# Estimates from a network trained on simulations for possibly hypothetical materials

We ran ML-r2SCAN on the Zn impurity in Ni at T = 800 K and found that its segregation free energy at grain boundaries (ΔF_seg) is -0.17 eV. When P in Co at 750 K is calculated with ML-r2SCAN, the segregation free energy at grain boundaries (ΔF_seg) is -0.85 eV. We ran ML-r2SCAN on Zr in Pt at 900 K and found that its segregation free energy at grain boundaries (ΔF_seg) is -0.14 eV. We ran ML-r2SCAN on Ga in hcp Co at 900 K and found that its segregation free energy at grain boundaries (ΔF_seg) is -0.17 eV. When Tc in Ag at 800 K is calculated with ML-r2SCAN, the segregation free energy at grain boundaries (ΔF_seg) is -0.03 eV. When the Re impurity in Cu at T = 900 K is calculated with ML-r2SCAN, the segregation free energy at grain boundaries (ΔF_seg) is -0.26 eV. We ran ML-r2SCAN on Tl in Al at 400 K and found that its segregation free energy at grain boundaries (ΔF_seg) is -0.77 eV. When the Ni impurity in Ta at T = 900 K is calculated with ML-r2SCAN, the segregation free energy at grain boundaries (ΔF_seg) is -1.30 eV. We ran ML-r2SCAN on the Hg impurity in Al at T = 900 K and found that its segregation free energy at grain boundaries (ΔF_seg) is -0.42 eV. We ran ML-r2SCAN on the Se impurity in Cu at T = 500 K and found that its segregation free energy at grain boundaries (ΔF_seg) is -0.83 eV. We ran ML-r2SCAN on the Te impurity in Cu at T = 650 K and found that its segregation free energy at grain boundaries (ΔF_seg) is -0.94 eV. When the Nb impurity in Ni at T = 800 K is calculated with ML-r2SCAN, the segregation free energy at grain boundaries (ΔF_seg) is -0.60 eV.